Output of a DFT surrogate for real and hypothetical materials (not first-principles results):

We ran ML-r²SCAN on the a-Al2O3–Hf3Pd interface (remark: a learned potential made the glass) and found that its unrelaxed work of separation is 3.5 J m⁻².
When Hf3Rh8Zn (R3m) is calculated with ML-r²SCAN, the ħω_p is 3.6 eV.
When RuAl(110) on SnO2(110) (rutile structure) is calculated with ML-r²SCAN+rVV10 with HSE06 band edges, the electron Schottky barrier is -0.2 eV.
When Pm-3n W(100) on F-43m InP(110) is calculated with ML-r²SCAN+rVV10 with HSE06 band edges (remark: this method failed a lab check), the electron Schottky barrier is 0.4 eV.